Machine-learning estimates, not calculations

The nearest-neighbour pair of Fe at a site normally held by Ga and Na occupying one Ga site in CuAu-I ordered InGaAs2 (an ordered alloy) was studied in estimated HSE06, where its binding energy (positive if they attract) (between neutral defects) equals 0.28 eV.

C at a site normally held by Ga adjacent to interstitial F in wurtzite GaN was studied in surrogate HSE06, where its binding energy (Fermi level at mid-gap) equals 1.48 eV.

A nearest-neighbor pair of S on the O site and Mo substituting for Zn in wurtzite ZnO (P63mc) was studied in ML-HSE06, where its complex binding energy, Mo_Zn(+2) + S_O(0) → Mo_Zn–S_O(+2) equals -0.04 eV.

Within surrogate HSE06, the I_O-Sr_Mg complex in rock-salt MgO is found to have a binding energy (positive if they attract) (I_O(+2) + Sr_Mg(0) → I_O–Sr_Mg(+2)) of 0.41 eV.

Within surrogate HSE06, the first-neighbour pair formed by a single C atom replacing Hf and a single Se atom replacing O in HfO2 (Pca21) is found to have a binding energy of the -6 complex of 1.93 eV.

Cl occupying one O site next to one O atom in an interstitial position in α-Al2O3 was studied in ML-estimated HSE06, where its binding energy with the Fermi level at the valence band's top equals -0.02 eV.

The Cu_i defect and a single N interstitial side by side in 4H-SiC was studied in surrogate HSE06, where its binding energy when E_F lies at mid-gap equals 1.31 eV.

Within ML-estimated HSE, a pair made of an interstitial vanadium atom and an interstitial beryllium atom in ZrSiO4 (zirconium(IV) silicate) (I4_1/amd) is found to have a binding energy (positive if they attract) (Be_i(0) + vanadium_i(-1) → Be_i–vanadium_i(-1)) of 1.06 eV.